Calculated results with some random noise added

When a vacancy on the O site beside substitutional In on the Hf sublattice in monoclinic HfO2 is calculated with approximate HSE06, the CBM-referenced depth of ε(-2/-3) is -0.32 eV.